Neural-network predictions for known or invented materials (not first-principles results)

Calculations on TlTa4Cl11 (Pmma, orthorhombic) with ML-r²SCAN shifted to the HSE06 gap yield a birefringence at 589 nm of 0.244.
With ML-r²SCAN shifted to the HSE06 gap, we obtain for Ba3Np2O7 (I4/mmm, tetragonal) a birefringence at 589 nm of 0.049.
With ML-r²SCAN shifted to the HSE06 gap, we obtain for Sr2Al2GeO7 (P2_1, monoclinic) a birefringence at 589 nm of 0.0141.
With ML-r²SCAN shifted to the HSE06 gap, we obtain for NaLuF4 (Pnma) a birefringence at 589 nm of 0.0091.
With ML-r²SCAN+U shifted to the HSE06 gap, we obtain for Ba4Nb3SbF28 (P21/c) a birefringence at 589 nm of 0.0150.
Calculations on dibismuth trisulfate (P2_1/c, monoclinic) with ML-r²SCAN shifted to the HSE06 gap with spin–orbit coupling yield a birefringence at 589 nm of 0.0176.
Calculations on Cu2CrGaO4 (P-3m1, trigonal) with ML-r²SCAN+U shifted to the HSE06 gap yield a birefringence at 589 nm of 0.26.
Calculations on FeNbWO6 (P42nm) with ML-r²SCAN+U shifted to the HSE06 gap yield a birefringence at 589 nm of 0.245.
Calculations on Co2(SO4)3 (P21/c) with ML-r²SCAN shifted to the HSE06 gap yield a birefringence at 589 nm of 0.124.
With ML-r²SCAN+U+rVV10 shifted to the HSE06 gap, we obtain for Cs2RbVBr6 (Fm-3m, cubic) a birefringence at 589 nm of 0.0080.
With ML-r²SCAN+rVV10 shifted to the HSE06 gap, we obtain for C13H7CdNTe5 (P-1, triclinic) a birefringence at 589 nm of 1.22.
With ML-r²SCAN shifted to the HSE06 gap, we obtain for Ba3SrSc2Ta2O12 (P-1, triclinic) a birefringence at 589 nm of 0.0044.
With ML-r²SCAN+rVV10 shifted to the HSE06 gap, we obtain for C18H20Sb (I222, orthorhombic) a birefringence at 589 nm of 0.125.
With ML-r²SCAN+rVV10 shifted to the HSE06 gap, we obtain for Na3BaCa2BiAs2 (Amm2, orthorhombic) a birefringence at 589 nm of 0.203.
Calculations on LiAl4In2CuS10 (P-6m2) with ML-r²SCAN shifted to the HSE06 gap yield a birefringence at 589 nm of 0.069.
Calculations on CaSnO3 (P6322) with ML-r²SCAN shifted to the HSE06 gap yield a birefringence at 589 nm of 0.052.
With ML-r²SCAN shifted to the HSE06 gap, we obtain for Cs3KIr3Rh (P2/c, monoclinic) a birefringence at 589 nm of 1.32.
Calculations on P8H22C17Se4NO5 (P-1) with ML-r²SCAN+rVV10 shifted to the HSE06 gap yield a birefringence at 589 nm of 0.34.
Calculations on Cs3HfH7 (P4/mbm, tetragonal) with ML-r²SCAN shifted to the HSE06 gap yield a birefringence at 589 nm of 0.0209.
With ML-r²SCAN shifted to the HSE06 gap, we obtain for Cs3LaBi2S6 (C2/m, monoclinic) a birefringence at 589 nm of 0.203.
Calculations on Rb2SrCaAs2O8 (Pmmm) with ML-r²SCAN shifted to the HSE06 gap yield a birefringence at 589 nm of 0.0154.
Calculations on Hg2CoCrO4 (P-3m1) with ML-r²SCAN+U shifted to the HSE06 gap yield a birefringence at 589 nm of 0.64.
With ML-r²SCAN shifted to the HSE06 gap, we obtain for NaRbMgF4 (I4mm, tetragonal) a birefringence at 589 nm of 0.0028.
With ML-r²SCAN shifted to the HSE06 gap, we obtain for Sr2CdMgO2Se2 (Cmc2_1, orthorhombic) a birefringence at 589 nm of 0.081.